Estimates for ideal, clean interfaces

estimated r2SCAN+rVV10 predicts that Fm-3m Al(111) on I4/mcm CuAl2(101) has a W_sep of 2.05 J m⁻².